These calculated values have been blurred a little, so none is exact

According to approximate r2SCAN, Ta on interstitial sites, q = +1 in BAs (space group F-43m) (zinc-blende) has a rate-limiting migration barrier (in all three dimensions) of 2.66 eV.
According to approximate HSE06, a complex of the Mg-on-Zr substitution and Mg substituting for Zr at nearest-neighbour separation in monoclinic ZrO2 (remark: the host may rearrange around Mg_Zr–Mg_Zr(0); the host may rearrange around Mg_Zr–Mg_Zr(-1)) has a transition level above valence band (0/-1) of 1.61 eV.
According to approximate HSE06, Be on Ga's site next to a vacancy of As in cubic GaAs (remark: v_As can rearrange into a lower defect) has a stabilization energy of the pair in Be_Ga(-1) + v_As(+3) → Be_Ga–v_As(+2) of 1.08 eV.
According to approximate HSE06, the 1NN complex of As at a site normally held by C with S on the C sublattice in cubic diamond (C) (remark: As_C–S_C(+3) may not be converged) has a complex binding energy, As_C(+1) + S_C(+2) → As_C–S_C(+3) of -3.37 eV.
At the approximate HSE06 level, Si on Hf's site next to Zr on Hf's site in monoclinic HfO2 (remark: some electrons of Si_Hf–Zr_Hf(-2) may be the host's own; some electrons of Si_Hf(-2) may be the host's own) shows a binding energy (positive if they attract) (Fermi level at the conduction band's bottom) of -0.01 eV.
At the approximate HSE06 level, a complex of C on the Ga site and C on the Ga site in wurtzite GaN (space group P63mc) shows a location of ε(+3/+2) above the valence band edge of 0.19 eV.
At the approximate HSE06 level, Si on Al's site next to Zr on Al's site in α-Al2O3 (remark: some electrons of Si_Al–Zr_Al(-3) may be the host's own) shows a -2/-3 level relative to the VBM of 7.7 eV.
At the approximate HSE06 level, the In_Si-Te_Si pair in c-Si shows a +1/0 level, VBM-referenced of 0.92 eV.
According to approximate HSE06, mobile interstitial Ag [+1] in BeO (space group P63mc) (wurtzite) (remark: In r2SCAN a form with the displaced host atom further from the guest, or the host further rearranged, lies up to 0.2 eV below the lowest compact form) has a diffusion barrier (within the (0 0 1) plane) of 1.57 eV.
At the approximate HSE06 level, a single N atom replacing O and Ga substituting for In on neighbouring sites in bixbyite In2O3 shows a stabilization energy of the pair in Ga_In(0) + N_O(+1) → Ga_In–N_O(+1) of 1.21 eV.
According to approximate HSE06, a nearest-neighbor pair of tungsten substituting for hafnium and a La_Hf substitution in HfZrO4 (space group Pc) (an ordered alloy) has a transition level above valence band (0/-1) of 2.97 eV.
At the approximate HSE06 level, substitutional C on the O site next to the F_O substitutional defect in β-Ga2O3 shows a charge-conserving binding energy for C_O(-2) + F_O(+1) → C_O–F_O(-1) of 1.51 eV.